Estimates for ideal, clean interfaces

| crystal | functional | remark | separation work [J/m^2] |
|---|---|---|---|
| film of orthorhombic CaAg(111) on TiSi2(021) (Cmcm) | estimated r2SCAN+rVV10 | - | 1.93 |
| film of α-Ga(111) on P-AuBr(001) | estimated r2SCAN+rVV10 | this method failed a lab check: work of separation | 0.39 |
| R3m NiS(11-20) on P-3m1 TiS2(0001) | estimated r2SCAN+rVV10 | this method failed a lab check: work of separation | 0.37 |
| film of cubic SrHg(110) on B2 VTc(110) | estimated r2SCAN+rVV10 | - | 2.26 |
| film of cubic ScSe(100) on cubic ZrIr3(100) | estimated r2SCAN+rVV10 | - | 3.34 |
| film of tetragonal TiAl3(112) on fluorite CaF2(110) | estimated r2SCAN+rVV10 | this method failed a lab check: work of separation | 0.63 |
| film of tetragonal Ni3P(110) on bcc Ta(110) | estimated r2SCAN+rVV10 | - | 4.23 |
| Fd-3m TiW(100) [bcc (100)] on Cmc21 K2S3(010) | estimated r2SCAN+rVV10 | this method failed a lab check: work of separation | 3.55 |